Rough figures, taken from calculations and perturbed at random

Within approximate HSE06, a complex of a C_O substitution and a vacant O site in corundum (Al2O3) (remark: the host may rearrange around C_O–v_O(+8); C_O–v_O(+8) may not be converged; C_O–v_O(+6) can rearrange into a lower defect; the host may rearrange around C_O–v_O(+6); C_O–v_O(+6) may not be converged) is found to have a +8/+6 level relative to the VBM of 0.16 eV.